rhombohedral Sc<sub>4</sub>IrAu<sub>2</sub>Al (R-3m) | ML-r2SCAN meta-GGA | interband ε2 (1.25 eV) 18.7
cubic LaGe<sub>3</sub> (Pm-3m) | ML-r2SCAN meta-GGA | interband ε2 (1.25 eV) 36.4
trigonal Sc<sub>3</sub>SnIr<sub>8</sub> (P3m1) | ML-r2SCAN meta-GGA | interband ε2 (1.25 eV) 45.2
hexagonal Mn<sub>5</sub>In<sub>14</sub>SnC<sub>2</sub> (P-6m2) | ML-r2SCAN meta-GGA | interband ε2 (1.25 eV) 48.4
cubic ScNiPtZn (F-43m) | ML-r2SCAN meta-GGA | interband ε2 (1.25 eV) 13.3
Zr2AuGe (Fm-3m) | ML-r2SCAN meta-GGA | interband ε2 (1.25 eV) 24.6
tetragonal Mo<sub>2</sub>RhLaSi<sub>2</sub> (P4mm) | ML-r2SCAN meta-GGA | interband ε2 (1.25 eV) 29.3
tetragonal Hf<sub>2</sub>PtAg<sub>3</sub> (P4mm) | ML-r2SCAN meta-GGA | interband ε2 (1.25 eV) 17.9